ML estimates for possibly hypothetical materials (not calculations).

When AgPdY (space group P6̄2m, #189) is calculated with ML-r2SCAN, the resistivity at 300 K is 27 μΩ cm.
We ran ML-PBEsol with spin–orbit coupling on AlCo₂C (space group P6₃/mmc, #194) and found that its resistivity at 300 K is 28 μΩ cm.
When CaFeGa3 (space group I4mm) is calculated with ML-PBEsol, the resistivity at 300 K is 42 μΩ cm.
When Rb3Sc2HfTe6 (space group C2/m) is calculated with ML-r2SCAN, the resistivity at 300 K is 101 μΩ cm.
When Sn₂ZnLa₂ (space group C2/m, #12) is calculated with ML-PBEsol, the resistivity at 300 K is 96 μΩ cm.
We ran ML-r2SCAN on MnIn12 (space group I4/mmm) and found that its resistivity at 300 K is 36 μΩ cm.
When Sn₇La₃ (space group Cmmm, #65) is calculated with ML-PBEsol with spin–orbit coupling, the resistivity at 300 K is 63 μΩ cm.
We ran ML-r2SCAN on Rh₃Ge (space group Pm3̄m, #221) and found that its resistivity at 300 K is 30 μΩ cm.
We ran ML-PBEsol with spin–orbit coupling on AgLaSb₂ (space group P4/nmm, #129) and found that its resistivity at 300 K is 28 μΩ cm.
We ran ML-r2SCAN on Cr3GaFe9Ge3N8 (space group Cmcm) and found that its resistivity at 300 K is 92 μΩ cm.
We ran ML-r2SCAN on MoNbSi (space group Pnma, #62) and found that its resistivity at 300 K is 40 μΩ cm.
We ran ML-r2SCAN on MnZn3Tc2Ag6 (space group R-3m) and found that its resistivity at 300 K is 27 μΩ cm.
When YTiFe11C (space group Imm2) is calculated with ML-r2SCAN, the resistivity at 300 K is 54 μΩ cm.
We ran ML-PBEsol on Ge₃B₃As₂Se₄ (space group Immm, #71) and found that its resistivity at 300 K is 26 μΩ cm.
When CuMoC (space group Cmcm, #63) is calculated with ML-r2SCAN, the resistivity at 300 K is 22 μΩ cm.
When PrScNi2Ge6Pt2 (space group P-31m) is calculated with ML-r2SCAN, the resistivity at 300 K is 29 μΩ cm.
We ran ML-PBEsol with spin–orbit coupling on MgSb (space group P63/mmc) and found that its resistivity at 300 K is 30 μΩ cm.
When Cr₂Th₁₁Si₃C₇ (space group F222, #22) is calculated with ML-r2SCAN, the resistivity at 300 K is 146 μΩ cm.
We ran ML-PBEsol on ZrHfGe (space group P2/m, #10) and found that its resistivity at 300 K is 29 μΩ cm.
When Pd₅Sb₃ (space group C2/c, #15) is calculated with ML-PBEsol with spin–orbit coupling, the resistivity at 300 K is 50 μΩ cm.
We ran ML-r2SCAN on Zr6AuC4 (space group Cmcm) and found that its resistivity at 300 K is 47 μΩ cm.
When LaTeSi (space group I4₁md, #109) is calculated with ML-r2SCAN, the resistivity at 300 K is 70 μΩ cm.
When Rh₁₀V₂Sc₃ (space group P6̄2m, #189) is calculated with ML-r2SCAN, the resistivity at 300 K is 43 μΩ cm.
When Hf₅CaB₄SeN₃ (space group P3̄m1, #164) is calculated with ML-PBEsol, the resistivity at 300 K is 23 μΩ cm.